TiSiS4 (#164) | ML-r²SCAN+rVV10 | plasma frequency: 0.66 eV
Nb4Fe2Al5 (#10) | ML-r²SCAN | plasma frequency: 2.45 eV
ZrV5Mo6 (#160) | ML-r²SCAN | plasma frequency: 5.16 eV
Ca2Ge3PtV4 (#115) | ML-r²SCAN | plasma frequency: 2.00 eV
SrAuBi3 (#31) | ML-r²SCAN+rVV10 | plasma frequency: 3.36 eV
Nb2VRu3 (#123) | ML-r²SCAN | plasma frequency: 4.23 eV
Y5Ir2Au (#140) | ML-r²SCAN | plasma frequency: 2.22 eV
MgZrAuGa (#216) | ML-r²SCAN | plasma frequency: 4.49 eV
Cu5Ge (#65) | ML-r²SCAN | plasma frequency: 7.82 eV
Ca2Si3Ni12B9Rh3 (#81) | ML-r²SCAN | plasma frequency: 2.66 eV
CeTi5O6 (#189) | ML-r²SCAN | plasma energy in r2SCAN: 1.98 eV
CaMo13P9 (P-6m2) | ML-r²SCAN | plasma frequency: 2.38 eV
Si3Tc3Ge5B6Mo12Pt4 (#174) | ML-r²SCAN | plasma frequency: 2.26 eV
N20H20AsF6O4S8 (#2) | ML-r²SCAN+rVV10 | plasma frequency: 0.54 eV
Mn3Pd2Zn (C2/m) | ML-r²SCAN | plasma frequency: 2.89 eV
CaDy4Mg2Pd6 (#127) | ML-r²SCAN | plasma frequency: 3.89 eV
NbCu4Sn (#216) | ML-r²SCAN | plasma frequency: 3.86 eV
Ca5YMg6 (#71) | ML-r²SCAN | plasma frequency: 4.03 eV
Zn7Al6 (#166) | ML-r²SCAN | plasma frequency: 8.06 eV
SrIrAl5 (#137) | ML-r²SCAN | plasma frequency: 4.42 eV
Ba4Ag2N (#139) | ML-r²SCAN | plasma frequency: 2.36 eV
Nb3Mo4Cr (P4/mmm) | ML-r²SCAN | plasma frequency: 6.70 eV
Ba3Ag2Si2 (#12) | ML-r²SCAN | plasma frequency: 2.23 eV
NbNiSi (#62) | ML-r²SCAN | plasma frequency: 2.65 eV